Predictions of a model fitted to DFT for possibly hypothetical materials (not first-principles results).

[ML-r2SCAN+rVV10 with HSE06 band edges] ZrS3 monolayer on a Ca2N electrode (remark: this method failed a lab check): Schottky barrier height for electrons = 0.19 eV
[ML-r2SCAN+rVV10 with HSE06 band edges] cubic K2Pt (111) covered by orthorhombic Sr3Sn2O7 (100): valence band offset of Sr3Sn2O7 with respect to K2Pt = -1.74 eV
[ML-DFT-r2SCAN] La2MoS6 in I41/acd, (101) facet, from the bulk band edges: ionisation energy = 5.58 eV
[ML-BEEF-vdW, on RPBE's structures] Sr2Pt3CuSi4 in P-4m2, (100) facet: BEEF-vdW-computed energy of adsorption for CO = -1.01 eV
[ML-DFT-r2SCAN] ZrNbN2 in R-3m, (0001) facet: surface energy σ = 2.71 J m⁻²
[ML-DFT-r2SCAN] CdZr in contact with a-HfO2 (remark: a learned potential made the glass): unrelaxed interfacial separation energy per unit area = 1.76 J m⁻²
[ML-DFT-r2SCAN] CuMgGaS3 in Cm: electron effective mass = 0.234 m0
[ML-DFT-HSE06] Cu4SiP8 in I41/a, (110) facet, from the bulk band edges: ionisation energy = 5.73 eV
[ML-r2SCAN+rVV10] Cs2Y9Ta3Ag2Ge3Cl21 in I-4m2: estimated energy band gap = 0.00 eV
[ML-r2SCAN+U+rVV10] MoOCl in Pmmn: bulk elastic modulus = 53 GPa
[ML-DFT-HSE06] LiAlP2S6 in Fdd2, F(S) center (remark: further charges may be stable): transition level ε(+1/0) measured from the VBM = 1.58 eV
[ML-DFT-r2SCAN] Mn3IrTe6Zn2 in R-3: formation enthalpy = -0.41 eV per atom
[ML-DFT-r2SCAN] Sc6CuSi2Ag16 in I-4m2: ħω_p = 2.93 eV
[ML-DFT-r2SCAN] CaMgAlPN4 in Pc: rigidity modulus = 81 GPa
[ML-DD-RSH-CAM] Tm6UO12 in R-3, Np(U) center (remark: further charges may be stable; 4f levels left out): acceptor ionization energy (0/-1) = 2.70 eV
[ML-r2SCAN with HSE06 band edges] BeSnAs2 in I-42d, Ga on As's site, in the growth that favours it most (remark: further charges may be stable): formation energy for EF in the middle of the band gap = 1.69 eV
[ML-r2SCAN+rVV10] Sb2Te3 monolayer on an Ag (100) electrode: unrelaxed separation energy per unit area = 0.85 J m⁻²
[ML-DFT-r2SCAN] Ca2MnTaO6 in P-3m1, (01-13) facet: surface energy σ = 1.06 J m⁻²
[ML-r2SCAN+rVV10] CaMgGeAs2 in Cmc21: electron effective mass = 0.33 m0
[ML-r2SCAN+rVV10] Cs2Rb4Hg7Cl20 in P-4m2: electron effective mass = 0.39 m0
[ML-DFT-r2SCAN] Hf3H21C15Br3O13 in P63mc (remark: without LO-TO splitting): ω_max(Γ) = 3510 cm-1
[ML-DFT-r2SCAN] Dy2InSn2Au9 in Pmm2 (remark: 4f levels left out): estimated energy band gap = 0.00 eV
[ML-DFT-r2SCAN] La2WO6 in I41/acd: direction-averaged coefficient of linear thermal expansion (CLTE) at 300 K = 9.5 ppm/°C
[ML-DFT-r2SCAN] LuBiO3 in P63cm: electronic dielectric permittivity εel (r2SCAN meta-GGA) = 4.96